Output of a DFT surrogate for materials that may not exist (not first-principles results).

hexagonal GaRh4Si7 (0001) [P-6] / an ML model of the study of adsorption in HSE06 (starting from r²SCAN's structures) / E_ads(N) from HSE06: 0.0 eV
orthorhombic SnCa2Te4 [Cmmm] / ML-r²SCAN / formation energy per atom: -1.1 eV atom⁻¹
orthorhombic Cu12Zn8Nd15 [Imm2] / ML-r²SCAN / shear modulus: 20 GPa
In0.4375Al0.375Ga0.1875As/In0.0625Al0.9375As0.5625Sb0.4375 on InAs(001) / ML-HSE06 + spin-orbit coupling (remark: this method failed a lab check) / ΔEc (In0.0625Al0.9375As0.5625Sb0.4375 relative to In0.4375Al0.375Ga0.1875As): 0.6 eV
InGaSb (In content 12.5%)/In0.625Ga0.375As0.5Sb0.5 interface on AlAs0.25Sb0.75(001) / ML-HSE06 + spin-orbit coupling (remark: this method failed a lab check) / ΔEv (In0.125Ga0.875Sb relative to In0.625Ga0.375As0.5Sb0.5): 0.3 eV
tetragonal Al8NiTb2 [P4/mmm] / ML-r²SCAN (remark: 4f levels left out) / predicted band gap Eg: 0.0 eV
rhombohedral ordered CsRb1.5K0.5TaO4 (3-2-12) [R3] / ML-r²SCAN / E_surf: 0.3 J/m2
hexagonal MgTe [P6_3/mmc], I on the Mg site, in the growth that favours it most / ML-r²SCAN+rVV10 with HSE06 band edges (remark: further charges may be stable) / E_form (EF at midgap): 1.9 eV